Hg2CuAl3Se6S in No. 3
functional: ML-r²SCAN+rVV10
CBM effective mass: 0.171 m_0

CuCo3FeAl5 in No. 156
functional: ML-r²SCAN, quasi-harmonic to first order
mean linear thermal expansion coefficient at room temperature from r2SCAN: 10.8 10⁻⁶/K

Cu13Zn13Mg2Sr6 in No. 216
functional: ML-r2SCAN meta-GGA
compression modulus: 65 GPa

gold(111)/scandium oxide (110) (bixbyite structure)
functional: ML-r²SCAN+rVV10
remark: this method failed a lab check
separation work: 0.87 J m-2

copper indium oxide (11-20) [R-3m]/silver gallium sulfide (101) [I-42d] junction
functional: ML-r²SCAN+rVV10 with HSE06 band edges
valence band lineup (film measured from the substrate): 0.12 eV

ScRuOs in I4/mmm, (001) surface
functional: ML-RPBE
adsorption energy of OH calculated with the RPBE functional: -1.27 eV

C2H5NS in No. 1
functional: ML-r²SCAN+rVV10
CBM effective mass: 2.13 m_0

PaTiYO6 in No. 163
functional: ML-HSE06 hybrid DFT
predicted bandgap energy: 4.86 eV